## Al4P6S18 in C2, As_S
ML-r²SCAN+rVV10 with HSE06 band edges results
remark: further charges may be stable
transition level above valence band (0/-1): 1.38 eV

## Fe-B-W metallic glass (27 at.% B and 11 at.% W, balance Fe)
ML-r2SCAN results
remark: a learned potential made the glass
formation energy: 0.06 eV/atom

## zinc monoxide in P6_3mc, Ba_Zn
ML-HSE06 results
remark: further charges may be stable
transition level above valence band (+1/0): 0.19 eV

## fcc copper, dilute Si dopant
ML-r2SCAN results
heat of solution from its element: -0.22 eV